Machine-learning estimates, not calculations

crystal & symmetry & case & method & migration barrier [eV] \\
\hline
zinc-blende ZnTe & - & S_i migration, charge state -2 & surrogate r2SCAN & 1.22 \\
diamond-cubic C & - & diffusion of carbon-site oxygen via carbon vacancies, charge state 0 & surrogate r2SCAN & 6.3 \\
zinc-blende AlAs & - & Pd_i migration, charge state 0 & ML-r2SCAN & 0.39 \\
rhombohedral LaAlO3 & - & Be_i migration, charge state +2 & ML-HSE06 & 1.32 \\
wurtzite GaN & - & Se_i migration, charge state +2 & estimated r2SCAN & 1.17 \\
zinc-blende ZnS & - & Co_i migration, charge state +1 & estimated r2SCAN & 0.61 \\
zinc-blende CdTe & - & Sr_i migration, charge state +2 & surrogate r2SCAN & 1.11 \\
rutile GeO2 & - & Fe_i migration, charge state +1 & ML-predicted HSE06 & 0.37 \\
β-Ga2O3 & - & Cr_i migration, charge state 0 & ML-HSE06 & 0.34 \\
TaN & P-6m2 & Pt migration by the vacancy mechanism, WC-type, on N's site, paired with a vacancy of N & ML-predicted r2SCAN & 4.9 \\
zinc-blende GaAs & - & P_i migration, charge state +3 & estimated r2SCAN & 1.25 \\
polar orthorhombic HfO2 & - & W_i migration, charge state +1 & ML-estimated HSE06 & 2.6 \\
Pt & Fm-3m & F migration by the vacancy mechanism, fcc, on Pt's site, paired with a vacancy of Pt & ML-predicted r2SCAN & 0.67 \\
fluorite-type NiSi2 & - & diffusion of silicon-site cobalt via silicon vacancies & ML-estimated r2SCAN & 1.72 \\
ordered crystalline InGaZnO4 & - & Se_i migration, charge state +2 & ML-predicted r2SCAN & 1.12 \\
anatase TiO2 & - & diffusion of oxygen-site fluorine via oxygen vacancies, charge state +1 & ML-estimated r2SCAN & 2.34 \\
WSe2 & P63/mmc & Ge migration by the interstitial mechanism, bulk 2H, charge 0 & ML-predicted r2SCAN & 1.05 \\
cuprite Cu2O & - & Ni_i migration, charge state +3 & ML-estimated HSE06 & 0.71 \\
rhombohedral LiTaO3 & - & Se_i migration, charge state +2 & estimated r2SCAN & 1.34 \\
orthorhombic NiSi & - & diffusion of nickel-site hafnium via nickel vacancies & ML-r2SCAN & 2.29 \\
3C-SiC & - & interstitial vanadium diffusion, charge state +2 & ML-estimated r2SCAN & 2.8 \\
zircon-type ZrSiO4 & - & C_i migration, charge state +2 & ML-r2SCAN & 1.52 \\
θ-Al2O3 & - & Ni_i migration, charge state +1 & estimated r2SCAN & 0.17 \\
Y3Al5O12 & Ia-3d & W migration by the interstitial mechanism, garnet, charge +1 & surrogate HSE06 & 1.26 \\
HfSiO4 & I41/amd & Te migration by the vacancy mechanism, zircon-type, on O's site, paired with a vacancy of O, charge 0 & ML-r2SCAN & 4.33 \\
zinc-blende InP & - & diffusion of phosphorus-site sulfur via phosphorus vacancies, charge state -2 & surrogate HSE06 & 2.4 \\
diamond-cubic Ge & - & diffusion of germanium-site lutetium via germanium vacancies, charge state +3 & surrogate r2SCAN & 1.67 \\
α-quartz SiO2 & - & Te_i migration, charge state 0 & ML-estimated r2SCAN & 0.52 \\
ZrO2 & P21/c & Fe migration by the vacancy mechanism, monoclinic, on Zr's site, paired with a vacancy of Zr, charge 0 & ML-r2SCAN & 2.98 \\
Y2O3 & Ia-3 & N migration by the interstitial mechanism, bixbyite, charge +1 & ML-r2SCAN & 1.56 \\
fluorite-type CaF2 & - & Br_i migration, charge state -1 & surrogate HSE06 & 0.86 \\
zinc-blende BAs & - & Pt_i migration, charge state 0 & ML-r2SCAN & 1.15 \\